Machine-learning estimates, not calculations

Within surrogate HSE06, a complex of substitutional carbon on the oxygen site and an oxygen vacancy in rutile germanium(IV) oxide is found to have a binding energy (positive if they attract) (C_O(+4) + v_O(+2) → C_O–v_O(+6)) of -1.52 eV.
A complex of substitutional oxygen on the nitrogen site and a vanadium interstitial in alpha-gallium mononitride was studied in ML-estimated HSE06, where its binding energy (positive if they attract) (O_N(+1) + vanadium_i(+1) → O_N–vanadium_i(+2)) equals -0.42 eV.
A complex of gallium on a lattice site and a vanadium interstitial in c-elemental silicon was studied in estimated HSE06, where its binding energy (positive if they attract) (Ga_Si(-1) + vanadium_i(+2) → Ga_Si–vanadium_i(+1)) equals 1.1 eV.
P on Al's site next to interstitial H in α-Al2O3 in R-3c was studied in surrogate HSE06, where its binding energy (positive if they attract) (P_Al(0) + H_i(+1) → P_Al–H_i(+1)) equals 1.81 eV.
Within ML-HSE06, a complex of substitutional potassium on the zirconium site and a copper interstitial in hafnium zirconate in No. 7 (modeled as an ordered alloy) is found to have a binding energy (positive if they attract) (K_Zr(-3) + Cu_i(-1) → K_Zr–Cu_i(-4)) of 0.21 eV.
A complex of substitutional silver on the zinc site and substitutional tin on the gallium site in indium gallium zinc oxide in No. 10 (modeled as an ordered alloy) was studied in ML-HSE06, where its binding energy (positive if they attract) (Fermi level at mid-gap) equals 0.41 eV.
An oxygen–zirconium divacancy in monoclinic zirconium(IV) oxide in No. 14 was studied in estimated HSE06, where its binding energy (positive if they attract) (v_O(+2) + v_Zr(-4) → v_O–v_Zr(-2)) equals 3.08 eV.
Within surrogate HSE06, a complex of substitutional carbon on the silicon site and a lithium interstitial in α-quartz silicon(IV) oxide is found to have a binding energy (positive if they attract) (between neutral defects) of 1.89 eV.
A complex of substitutional aluminum on the silicon site and a nitrogen interstitial in 4H-carborundum was studied in ML-predicted HSE06, where its binding energy (positive if they attract) (Al_Si(-1) + N_i(-1) → Al_Si–N_i(-2)) equals -0.31 eV.
Within ML-estimated HSE06, a complex of substitutional calcium on the hafnium site and a nickel interstitial in monoclinic hafnium(IV) oxide in No. 14 is found to have a binding energy (positive if they attract) (Ca_Hf(-2) + Ni_i(+3) → Ca_Hf–Ni_i(+1)) of 2.15 eV.
Ga on O's site next to interstitial H in hexagonal La2O3 in P-3m1 was studied in ML-estimated HSE06, where its binding energy (positive if they attract) (between neutral defects) equals 2.85 eV.
Within ML-estimated HSE06, a complex of substitutional silicon on the gallium site and a chlorine interstitial in cubic gallium monoarsenide is found to have a binding energy (positive if they attract) (Si_Ga(+1) + Cl_i(+1) → Si_Ga–Cl_i(+2)) of -0.08 eV.
Within ML-predicted HSE06, a complex of substitutional lithium on the magnesium site and substitutional manganese on the magnesium site in rock-salt magnesium monoxide is found to have a binding energy (positive if they attract) (Fermi level at mid-gap) of 0.06 eV.
A complex of substitutional silicon on the titanium site and a copper interstitial in rutile (titanium(IV) oxide) was studied in ML-HSE06, where its binding energy (positive if they attract) (Si_Ti(0) + Cu_i(+2) → Si_Ti–Cu_i(+2)) equals 0.38 eV.
Mo on Zn's site next to S on O's site in wurtzite ZnO in P63mc was studied in estimated HSE06, where its binding energy (positive if they attract) (Mo_Zn(+1) + S_O(0) + e⁻ → Mo_Zn–S_O(0)) equals 0.13 eV.
Within ML-HSE06, a complex of substitutional silicon on the aluminum site and an oxygen interstitial in w-aluminium nitride is found to have a binding energy (positive if they attract) (Si_Al(+1) + O_i(0) → Si_Al–O_i(+1)) of 0.16 eV.
Within ML-HSE06, a complex of substitutional gallium on the sulfur site and substitutional oxygen on the sulfur site in 2H-moly disulfide in No. 194 is found to have a binding energy (positive if they attract) (Fermi level at mid-gap) of 0.26 eV.
Within ML-predicted HSE06, a complex of aluminum on a lattice site and zinc on a lattice site in diamond-cubic germanium is found to have a binding energy (positive if they attract) (Al_Ge(-1) + Zn_Ge(-2) + 2 h⁺ → Al_Ge–Zn_Ge(-1)) of -0.13 eV.
A complex of substitutional chlorine on the phosphorus site and substitutional iodine on the phosphorus site in zinc-blende indium monophosphide in No. 216 was studied in ML-estimated HSE06, where its binding energy (positive if they attract) (Cl_P(+2) + I_P(+2) → Cl_P–I_P(+4)) equals -1 eV.